Rough figures, taken from calculations and perturbed at random

* HfO2 in Pca21, complex of a single Si atom replacing Hf and Al on the Hf sublattice at nearest-neighbour separation: approximate HSE06 (remark: the host may rearrange around Al_Hf–Si_Hf(+1); the host may rearrange around Al_Hf–Si_Hf(+2)) ε(+2/+1) referenced to the valence band edge 0.47 eV
* alpha-Al2O3 in R-3c, nearest-neighbour pair of the C_O substitutional defect and substitutional C on the O site: approximate HSE06 (remark: C_O–C_O(+4) may not be converged; the host may rearrange around C_O–C_O(+4); a level of C_O–C_O may be missing) +4/+2 level, VBM-referenced 1.53 eV